| Crystal | Symmetry | Case | Method | Remark | Result |
|---|---|---|---|---|---|
| ScVPd | Cmcm | - | ML-r2SCAN | - | interband ε<sub>2</sub> at 0.75 eV 46.1 |
| MgMoZn | P2<sub>1</sub>/c | - | ML-r2SCAN | - | reflectivity at 633 nm 55.7 % |
| Sc<sub>6</sub>BiSb<sub>2</sub>S<sub>3</sub> | C2/m | - | ML-r2SCAN | - | K/μ 1.62 |
| CrCd<sub>2</sub>FeAg<sub>2</sub>S<sub>6</sub> | P1 | - | ML-r2SCAN+rVV10 and r2SCAN | - | largest longitudinal piezoelectric voltage constant 95 mV m/N |
| Na2SeO4 | P-1 | - | ML-r2SCAN | - | vibrational contribution to the free energy at 100 K 61.4 meV atom⁻¹ |
| Sc4CdZn3 | P4/mmm | - | ML-r2SCAN | - | net magnetization 0.001 μB/atom |
| AgMg (110) on LaInO<sub>3</sub> (100) | - | - | ML-r2SCAN+rVV10 | this method failed a lab check | wetting angle θ 60 deg |
| Mg<sub>2</sub>HgZn<sub>2</sub>Te<sub>5</sub> | I-4m2 | evaluated at temperature T = 300 K | ML-r2SCAN | - | cutoff frequency for 50% of the phonon heat transport 37.0 cm^-1 |